Surrogate-model predictions

[ML-r²SCAN+rVV10] Pnnm NiSb2(010) on P213 CoSi(110): work of separation = 1.52 J m-2
[ML-r²SCAN+rVV10] P63/mmc Ti2AlC(0001) on Cmcm ScSi(001): work of separation = 3.2 J m-2